Properties predicted by machine learning for known or invented materials (not first-principles results):

crystal  symmetry  case  theory  remark  ε(−/0) − Ev [eV]
triclinic GaRbSi₂S₇  #1  V_Rb  ML-r2SCAN with HSE06 band edges  further charges may be stable  0.8
monoclinic Ca₂SiO₄  #14  V_Ca  ML-DFT-HSE06  further charges may be stable  0.9
Ba4Ru3O10  Cmce  C on O's site  ML-DFT-HSE06  further charges may be stable  1.0
trigonal BaGe₄O₉  #150  Ni_Ge  ML-DFT-HSE06  further charges may be stable  1.8
TiS3  P21/m  N on S's site  ML-DD-RSH-CAM  further charges may be stable  0.6
La3Ta2NbO12  P1  O vacancy  ML-DFT-HSE06  further charges may be stable  4.3
Gd2Cu2O2TeS  P4mm  Mg on Gd's site  ML-DFT-HSE06  further charges may be stable  0.0
CdPdP2O7  Imma  interstitial O  ML-DFT-HSE06  further charges may be stable  0.9
monoclinic InNaK₂Sb₃P₇  #11  K_P  ML-DFT-HSE06  further charges may be stable  0.8
tetragonal ZnRbP  #129  Rb_Zn  ML-r2SCAN with HSE06 band edges  further charges may be stable  0.2
orthorhombic LiBS₂  #52  B_S  ML-DFT-HSE06  further charges may be stable  2.5
tetragonal BeHg₄S₅  #119  Sᵢ  ML-r2SCAN with HSE06 band edges  further charges may be stable  1.2
P2S5  P31m  Mg on P's site  ML-r2SCAN+rVV10 with HSE06 band edges  further charges may be stable  1.2
cubic Al₈PAs₇  #216  Si_P  ML-DD-RSH-CAM  further charges may be stable  0.5
ScAl3N4  Cm  S on N's site  ML-DFT-HSE06  further charges may be stable  4.7
rhombohedral TeO₃  #166  Oᵢ  ML-r2SCAN with HSE06 band edges  further charges may be stable  2.6